Machine-learning estimates for possibly hypothetical materials:

Crystal; Symmetry; System; Method; Remark; Result
non-crystalline Ge27Si18Te16Se39 (at.%); -; -; ML-r2SCAN+D3; a learned potential made the glass; ΔEf -0.14 eV per atom
GaP/In0.125Al0.6875Ga0.1875P heterojunction, strained to GaAs (001); -; -; ML-HSE06 + spin-orbit coupling; this method failed a lab check; barrier height for holes going from GaP to In0.125Al0.6875Ga0.1875P 0.46 eV
Mg3ZnSe4; P-43m, No. 215; -; ML-r2SCAN+rVV10; -; bulk modulus K 54 GPa
Pd2Ir3; I4/mmm, No. 139; (105) surface plane; ML-r²SCAN; -; DFT-r2SCAN adsorption energy of atomic hydrogen -0.65 eV
ZnV3O8; Iba2, No. 45; neutral missing O atom (Va_O), O-rich; ML-r2SCAN+U; -; formation energy E_f 2.87 eV
Hf3Ge2 on Si(001); -; -; ML-r²SCAN; -; interfacial energy 0.72 J/m²
Li3TaSe4; C2/c; (011) surface; ML-r2SCAN+rVV10; -; ionization potential (IP) 5.61 eV
amorphous Sb51Ga26Zn13Zr10 oxide; -; -; ML-r2SCAN+rVV10; a learned potential made the glass; energy of formation -1.88 eV per atom
Hf3ReO8; P-3; -; ML-GW (G₀W₀@r2SCAN); -; predicted energy band gap 2.37 eV
CaLaGaTiO6; R3, No. 146; (01-15) surface plane; ML-r²SCAN; -; surface energy per unit area 1.29 J/m²
Co(0001) on Sr2TiO4(001) (K2NiF4 structure); -; -; ML-r2SCAN+rVV10 with HSE06 band edges; -; n-SBH 0.50 eV
ScInTe3; P21/m; (111) surface; ML-r2SCAN+rVV10; -; ionization potential (IP) 5.41 eV
amorphous As14Sb7S79; -; -; ML-r2SCAN+D3; a learned potential made the glass; predicted Eg (without band tails) 1.93 eV
HgThTe2; Fm-3m, No. 225; -; ML-HSE06; -; predicted energy band gap 0.41 eV
HfV2C3; Immm, No. 71; (010) surface plane; ML-r²SCAN; -; DFT-r2SCAN CO adsorption energy -1.07 eV
Tl2MoSe4; C2, No. 5; (110) surface plane, from the bulk band edges; ML-r2SCAN+rVV10; -; ionization potential (IP) 5.13 eV
CoNiAlS4; P4122, No. 91; -; ML-r²SCAN; -; effective mass of electrons 1.12 m_e
SiGa4; I4/mmm, No. 139; -; ML-r²SCAN; -; ΔHf 0.16 eV per atom
Ia-3 Ho2O3(110) on Ia-3 Sc2O3(110); -; -; ML-r2SCAN+rVV10 with HSE06 band edges; 4f levels left out; barrier height for holes going from Ho2O3 to Sc2O3 -0.03 eV
LiMg2O2F; P-3m1; -; ML-HSE06; -; predicted energy band gap 6.66 eV
SrSb2O6 (strontium metaantimonate); P-31m, No. 162; -; ML-r2SCAN+rVV10; -; ΔHf -2.14 eV per atom
SrMgHfTiO6; F-43m, No. 216; -; ML-r²SCAN; -; hole eff. mass 1.74 m_e
non-crystalline La2O3–Nb2O5–TiO2 (42.6 mol% La2O3, 31.3 mol% Nb2O5, 26.1 mol% TiO2); -; -; ML-r2SCAN with HSE06's shift; "a learned potential made the glass; this method failed a lab check"; predicted band gap energy by the Tauc method 4.59 eV
crystalline NiWC2 on an a-Al2O3 substrate; -; -; ML-r²SCAN; a learned potential made the glass; unrelaxed W_sep 1.03 J/m²
RhZrSi2; P-3m1, No. 164; (10-10) surface plane; ML-RPBE; -; H adsorption energy (RPBE) -0.42 eV
ML BiOBr/TiC (100); -; -; ML-r2SCAN+rVV10; -; unrelaxed work of adhesion 0.33 J/m²
CaSc2O4 (calcium scandate); Pnma, No. 62; Sc-site Mn (MnSc); ML-DD-RSH-CAM; further charges may be stable; (0/-) acceptor level above the valence band 3.25 eV
LiV4OF11; P1, No. 1; -; ML-HSE06; -; predicted energy band gap 2.59 eV
PbAs2; Pa-3, No. 205; As-site vanadium; ML-r2SCAN+rVV10 with HSE06 band edges; further charges may be stable; (0/-) acceptor level above the valence band 0.11 eV
PtTe2Br; C2/m, No. 12; -; ML-r2SCAN+rVV10; -; predicted energy band gap 0.00 eV
a-SiO2/(Ho,Y)Ox/a-HfO2 (Ho:Y = 50:50 in the interlayer); -; -; ML-r²SCAN; "a learned potential made the glass; this method failed a lab check; the HfO2 is largely crystalline"; shift in threshold voltage -0.366 V
GaAl3N4; Cmcm, No. 63; -; ML-HSE06 with spin-orbit coupling where it matters, averaged at 300 K, over all directions; -; ⟨mh*⟩ (HSE06) 1.32 m_e